# Learned estimates of DFT results for known or invented materials (not first-principles results)

When Al2Ga4SiGeB2 [Cmmm, orthorhombic] is calculated with ML-DFT (r2SCAN), the E_form (SOC) is 0.08 eV per atom. When Pr2Hf2Mn2NiIr [F-43m] is calculated with ML-DFT (r2SCAN), the E_form (SOC) is -0.26 eV per atom. When Al2OTe2 [Ibam, orthorhombic] is calculated with ML-r2SCAN+rVV10, the E_form (SOC) is -1.24 eV per atom. We ran ML-DFT (r2SCAN) on Zr6Co5Rh [Cmmm, orthorhombic] and found that its E_form (SOC) is -0.39 eV per atom. We ran ML-DFT (r2SCAN) on Ag5Au7 [C2/m, monoclinic] and found that its E_form (SOC) is -0.05 eV per atom. We ran ML-r2SCAN+rVV10 on LaSb6Mo6Pd3O8 [P2/m, monoclinic] and found that its E_form (SOC) is -1.32 eV per atom. We ran ML-DFT (r2SCAN) on RhZnSn [P4/nmm, tetragonal] and found that its E_form (SOC) is -0.34 eV per atom. We ran ML-DFT (r2SCAN) on Zr3TaGa2 [Fmm2, orthorhombic] and found that its E_form (SOC) is -0.48 eV per atom.